Estimated by a model fitted to DFT

When a Ti(0001) coating on MgAl₂O₄(001) is calculated with ML-estimated r2SCAN+rVV10 (remark: this method failed a lab check: a work of adhesion's change between two substrates), the work of separation is 1.57 J/m².

We ran ML-estimated r2SCAN+rVV10 on the TmNiSb(110)/Zn₃P₂(100) interface and found that its work of separation is 1.71 J/m².

When the Ir(100)/BaB₂Se₆(001) interface is calculated with ML-estimated r2SCAN+rVV10 (remark: this method failed a lab check: work of separation), the work of separation is 1.96 J/m².

When the Mg₂Si(110)/ZnSb₂O₆(100) interface is calculated with ML-estimated r2SCAN+rVV10, the work of separation is 2.85 J/m².

We ran ML-estimated r2SCAN+rVV10 on the LaZn₅(0001)/TiAl(001) interface and found that its work of separation is 3.72 J/m².

We ran ML-estimated r2SCAN+rVV10 on Pm-3m LaMg(100) on R-3m CdCN2(01-12) (remark: this method failed a lab check: work of separation) and found that its work of separation is 1.79 J/m².

When the Cu₂CdSiTe₄(110)/Te(101̄0) interface is calculated with ML-estimated r2SCAN+rVV10, the work of separation is 0.41 J/m².

When the orthorhombic BaTiO₃(010)/LaInO₃(100) interface is calculated with ML-estimated r2SCAN+rVV10, the work of separation is 2.56 J/m².

When the HoRh(110)/Ta₃B₂(111) interface is calculated with ML-estimated r2SCAN+rVV10, the work of separation is 3.71 J/m².

We ran ML-estimated r2SCAN+rVV10 on W(110) on VC(001) (rock salt structure) (remark: this method has passed no lab check, and failed one on pairs that react) and found that its work of separation is 4.26 J/m².

We ran ML-estimated r2SCAN+rVV10 on the TiTc(110)/InAs(110) interface (remark: this method failed a lab check: work of separation) and found that its work of separation is 2.61 J/m².

We ran ML-estimated r2SCAN+rVV10 on the TiRu(110)/Ni₃Si(110) interface and found that its work of separation is 5.05 J/m².